These calculated values have been blurred a little, so none is exact.

We report the approximate HSE (2+/1+) charge transition level below the CBM for a complex of C-site N and C-site O in 4H-carborundum as 1.5 eV.
The short answer is that the approximate HSE donor ionization energy (1+/0) for a complex of Si-site Zr and F in an interstitial position in low quartz (silicon dioxide) (remark: Zr_Si–F_i(+1) can rearrange into a lower defect; Zr_Si–F_i can rearrange into a lower defect; the host may rearrange around Zr_Si–F_i(+1)) is 6.74 eV.
For Y on Ge's site next to a vacancy of O in alpha-quartz GeO2 (P3121) (remark: the host may rearrange around Y_Ge–v_O(-1)), the approximate HSE (1+/1−) charge transition level below the CBM is 2.13 eV.
The approximate HSE prediction for the donor ionization energy (1+/0) of a complex of B-site Al and N-site O in h-boron nitride is 1.59 eV.
Within the approximate HSE approximation, the donor ionization energy (1+/0) for a complex of La-site Al and La-site Y in A-lanthanum(III) oxide (remark: the host may rearrange around Al_La–Y_La(+1)) takes the value about 4.42 eV.
The approximate HSE (2−/3−) charge transition level below the CBM for a complex of Si-site Be and Si-site Be in 4H-carborundum (P6₃mc, #186) (remark: Be_Si–Be_Si can rearrange into a lower defect) is about 1.71 eV.
Approximate HSE puts the (2−/4−) charge transition level below the CBM for a complex of N-site O and H in an interstitial position in beta-trisilicon tetranitride (remark: the host may rearrange around O_N–H_i(-4); some electrons of O_N–H_i(-4) may be the host's own; O_N–H_i(-4) may not be converged) at about 0.23 eV.
Question: For a complex of Hf-site La and Hf-site Sn in monoclinic hafnium dioxide (remark: the host may rearrange around La_Hf–Sn_Hf(+1)), what is the (2+/1+) charge transition level below the CBM in approximate HSE? Answer: about 5.21 eV.
In the approximate HSE description of a complex of a substitutional In dopant and C in an interstitial position in diamond cubic elemental silicon, the (0/1−) charge transition level below the CBM is about 0.73 eV.
Within the approximate HSE approximation, the (0/1−) charge transition level below the CBM for a complex of Al-site Mg and an O vacancy in rhombohedral lanthanum aluminum oxide (R3̄c, #167) takes the value about 0.7 eV.
We report the approximate HSE (0/2−) charge transition level below the CBM for a complex of Hf-site Al and Zr-site La in ordered Hf₀.₅Zr₀.₅O₂ (Pc, #7, ordered alloy phase) (remark: Al_Hf–La_Zr(0) can rearrange into a lower defect; the host may rearrange around Al_Hf–La_Zr(0); Al_Hf–La_Zr can rearrange into a lower defect) as 4.37 eV.
The approximate HSE number for the (0/1−) charge transition level below the CBM of a complex of Ga-site Li and H in an interstitial position in wurtzite gallium(III) nitride is 3.0 eV.
This section concerns a complex of Al-site Ge and Al-site Ti in wurtzite aluminium nitride, whose (2+/1+) charge transition level below the CBM in approximate HSE is about 2.40 eV.
With the approximate HSE functional, the (2+/0) charge transition level below the CBM for a complex of Ga-site Si and As-site Te in cubic gallium(III) arsenide works out to about 1.0 eV.
